Rough figures, taken from calculations and perturbed at random

Compound; Symmetry; System; Functional; Result
Al2O3; R-3c; Cl on O moving with a neighbouring V_O, q = +3, corundum; approximate r2SCAN; diffusion barrier (in all three dimensions) 2.36 eV
ZnS; F-43m; 0 state of vacancy-mediated Ti_Zn (V_Zn partner), zinc-blende; approximate r2SCAN; migration energy (in all three dimensions) 1.51 eV
cubic BN; -; S_N–V_N pair, q = +2; approximate r2SCAN; diffusion barrier (in all three dimensions) 7.47 eV